Estimates only: a machine-learned model predicted what each named method would give, and no value below is a calculation or measurement. Some random noise has been added.

Note on the Ge–Pt complex (Ge_Si–Pt_i) in diamond cubic silicon: pair binding energy (neutral pair from neutral constituents, isolated defects minus complex) with ML-predicted HSE06 is about -0.3 eV.
The short answer is that the ML-predicted r²SCAN+rVV10 relaxed separation work (lower of the values for leaving the impurity on the film or on the substrate) for a film of TiN(001) on V2C(110) (ζ-Fe2N type) with 7.3 atoms/nm² of sulfur at the interface (remark: this method has passed no lab check, and failed one on pairs that react) is 1.2 J/m².
Q: What is the ML-predicted r2SCAN relaxed separation work for Ni(111) deposited over a sheet density of 3.2e14 oxygen atoms per cm² on LaInO3(100) (orthorhombic perovskite type) (remark: not checked against measurements)? A: about 1.3 J/m².
The ML-predicted HSE06 number for the binding energy of the complex (energy released on pairing) for neutral pair from neutral constituents of a defect pair of a Bi atom occupying an O lattice site and an Au interstitial in monoclinic zirconia is about 1.44 eV.
Next is gallium on a host lattice site at the La/Si(111) interface (remark: an idealized interface), where ML-predicted r2SCAN puts the interface segregation energy (lowest-energy interface site minus semiconductor bulk site) at about -1.36 eV.
For reference, the ML-predicted r2SCAN work of separation (relaxed, with the impurity staying on whichever surface gives the lower energy) for Ag(001) on Ta-ended Ta2AlC(0001) (211 MAX type) with chlorine at a coverage of 0.91 ML trapped beneath the film (remark: not checked against measurements) is 0.3 J/m².
Here the binding energy (positive if bound) for neutral defects for a complex of a N interstitial defect and a N interstitial defect in Si is given by ML-predicted HSE06 as 0.96 eV.
Modelling Te on O's site next to interstitial Pt in bixbyite In2O3 (Ia-3) with ML-predicted HSE06, one finds that the pair binding energy (neutral defects, > 0 is attractive) is about 1.19 eV.
Note on zinc at a site normally held by Si at the SiGe(110) face beneath a layer of ZrMo2 (relaxed from COD 1522745) (remark: an idealized interface): interface segregation energy with ML-predicted r2SCAN is -0.9 eV.
The ML-predicted r2SCAN data give the segregation energy for the TiSi/Ge(111) interface with a single manganese interstitial (remark: an idealized interface) as about -2.84 eV.
Note that the ML-predicted r2SCAN segregation energy (dopant energy at the best interface site minus that inside the semiconductor) for indium on a host lattice site at the junction of Be (hcp) and Si(110) (remark: an idealized interface) is about -1.5 eV.
The ML-predicted r2SCAN interfacial work of separation (both surfaces relaxed, impurity retained by the one that binds it more strongly) for the Pt(111)/GeO2(101) (rutile structure) junction incorporating oxygen at 2.2 atoms per nm² (remark: not checked against measurements) is about 0.84 J/m².
The ML-predicted HSE06 functional places the pairing energy for neutral defects (isolated defects minus complex) for Bi on Si's site next to interstitial Zr in diamond cubic Si (Fd-3m) at 0.12 eV.
Our ML-predicted HSE06 estimate of the binding energy Eb (neutral defects, > 0 is attractive) for the Hf–S complex (Hf_Ge–S_i) in Ge is about 2.0 eV.
The short answer is that the ML-predicted r²SCAN+rVV10 relaxed film-substrate work of separation for the Sc(0001)/W2C(111) (ζ-Fe2N type) junction incorporating an amount of oxygen equivalent to 1.14 ML (remark: this method has passed no lab check, and failed one on pairs that react) is about 2.25 J/m².
